Estimates, from a fitted model

For each compound: ML-estimated out-of-plane lattice constant [ångströms]; ML-estimated shear modulus [GPa]; ML-estimated mean atomic volume [Å³]
B5 H2 Na3 O10 (space group #92) is 8.4 27 9.98
BaCu0.97Ga1.03P2 (space group #139) is 14.4 39 21.4
Zn0.96Cu0.0291K0.0009Pb0.01CO3 (space group R-3c) is 16.0 51 9.50
Fe1.47Ti0.53O3 (space group #148) is 14.8 72 10.51
NaCo0.98Zn0.02O2 (space group R-3m) is 17.7 100 9.44
Ba3 Br2 O5 Y2 (space group #139) is 23.3 32 20.9
Hf5Ga0.5035Sb0.0265In3 (space group #193) is 6.0 58 21.6
BaAlSn0.4Si0.6H (space group #156) is 5.6 32 22.2
EuSiPt4 (space group P6/mmm) is 5.1 65 17.82
Fe11 Tb1 W1 (space group #139) is 5.2 77 13.34
LuAu3Sn7 (space group R-3c) is 13.9 23 23.9
Rh1 S2 Sc6 (space group #189) is 4.57 37 19.43
O5 Sr1 Ta1 Yb1 (space group #152) is 9.0 65 13.56
Ca2 Fe6 Si6 Sr1 (space group #139) is 11.1 61 16.33
Ce1 Ga4 (space group #127) is 7.7 41 20.3
As3 Cs1 Mg4 (space group #123) is 9.8 21 26.6
Ba1 Na2 Ni1 P2 Se8 (space group #164) is 11.2 12 26.1
SmSi3Ni3 (space group I4/mmm) is 9.2 76 14.33
Ir6 N2 Te5 (space group #189) is 6.4 39 18.65
Ba1 F11 K1 Zr2 (space group #88) is 13.3 17 14.71
Cd0.7Al2Hg0.3S4 (space group I-4) is 11.0 23 22.4
Ba1 Pd2 Sb2 (space group #129) is 11.0 27 24.0
Ge2 H3 Y1 (space group #191) is 6.3 41 12.74
Co4 Gd1 Si1 (space group #191) is 4.48 72 13.76
Ge0.5Pb0.5Bi4Te7 (space group #164) is 27.4 19 32.9
As17 Er2 (space group #166) is 12.4 30 22.2
N4 Y5 (space group #166) is 36.2 69 16.49
Au5 Ge1 In1 (space group #123) is 9.5 18 17.86
Sm2PbAg2 (space group P4/mbm) is 4.22 29 25.0